ML estimates for real and hypothetical materials (not calculations)

Zr (0001)/baddeleyite-structured ZrO2 (001) interface
functional: ML-r2SCAN+rVV10 with HSE06 band edges
n-type Schottky barrier height: 0.85 eV

Ag (111)/Sb2O3 (100) interface
functional: ML-r2SCAN+rVV10 with HSE06 band edges
n-type Schottky barrier height: 1.05 eV

Fe (110)/corundum-structured In2O3 (01−12) interface
functional: ML-r2SCAN+rVV10 with HSE06 band edges
n-type Schottky barrier height: -0.47 eV

Zn (0001)/Na2O (110) interface
functional: ML-r2SCAN+rVV10 with HSE06 band edges
n-type Schottky barrier height: 0.65 eV

Cu (111)/α-cristobalite-structured SiO2 (001) interface
functional: ML-r2SCAN+rVV10 with HSE06 band edges
n-type Schottky barrier height: 3.45 eV

NiAl (110)/β-gallia-structured Ga2O3 (010) interface
functional: ML-r2SCAN+rVV10 with HSE06 band edges
n-type Schottky barrier height: 0.78 eV

Ir(111) on SnO2-ended BaSnO3(001) (cubic perovskite structure)
functional: ML-r2SCAN+rVV10 with HSE06 band edges
n-type Schottky barrier height: 0.39 eV

Mo(110) on AlN(11−20) (wurtzite structure)
functional: ML-r2SCAN+rVV10 with HSE06 band edges
n-type Schottky barrier height: 2.68 eV

Cu (111)/polar orthorhombic hafnia-structured ZrO2 (110) interface
functional: ML-r2SCAN+rVV10 with HSE06 band edges
n-type Schottky barrier height: 2.25 eV

Cu (001)/Sb2O3 (100) interface
functional: ML-r2SCAN+rVV10 with HSE06 band edges
n-type Schottky barrier height: 1.06 eV

Sn (100)/Y2SiO5 (−111) interface
functional: ML-r2SCAN+rVV10 with HSE06 band edges
n-type Schottky barrier height: 2.92 eV

In(101) on Al-ended LiAlO2(101) (γ-LiAlO2 structure)
functional: ML-r2SCAN+rVV10 with HSE06 band edges
n-type Schottky barrier height: 2.76 eV

Rh (001)/Ca-terminated CaTiO3 (010) interface
functional: ML-r2SCAN+rVV10 with HSE06 band edges
n-type Schottky barrier height: 1.25 eV

Cu (001)/CaZrO3 (001) interface
functional: ML-r2SCAN+rVV10 with HSE06 band edges
n-type Schottky barrier height: 1.81 eV

Fe(110) on SrHfO3(001) (orthorhombic perovskite structure)
functional: ML-r2SCAN+rVV10 with HSE06 band edges
n-type Schottky barrier height: 1.64 eV

W (110)/CaMoO4 (001) interface
functional: ML-r2SCAN+rVV10 with HSE06 band edges
n-type Schottky barrier height: 0.67 eV

Pt (111)/Bi2O3 (010) interface
functional: ML-r2SCAN+rVV10 with HSE06 band edges
n-type Schottky barrier height: 1.75 eV

Sb (0001)/SnO2-terminated BaSnO3 (001) interface
functional: ML-r2SCAN+rVV10 with HSE06 band edges
n-type Schottky barrier height: 0.13 eV

Pb (001)/Y2SiO5 (−111) interface
functional: ML-r2SCAN+rVV10 with HSE06 band edges
n-type Schottky barrier height: 2.97 eV

Ag (111)/CeO2 (111) interface
functional: ML-r2SCAN+rVV10 with HSE06 band edges
n-type Schottky barrier height: 0.84 eV

Os (0001)/BaO-terminated BaSnO3 (001) interface
functional: ML-r2SCAN+rVV10 with HSE06 band edges
n-type Schottky barrier height: -0.06 eV

Mo(110) on Ta2O5(111) (B-type pentoxide structure)
functional: ML-r2SCAN+rVV10 with HSE06 band edges
n-type Schottky barrier height: 0.82 eV

Co(0001) on Ga2O3(11−20) (corundum structure)
functional: ML-r2SCAN+rVV10 with HSE06 band edges
n-type Schottky barrier height: 0.89 eV

Rh (001)/baddeleyite-structured ZrO2 (001) interface
functional: ML-r2SCAN+rVV10 with HSE06 band edges
n-type Schottky barrier height: 1.76 eV